Q: What does ML-r2SCAN+rVV10 give for Pnma YF3(010) on Pm-3m TlCl(110)?
A: The shortest interatomic distance across the interface is 2.8 angstrom.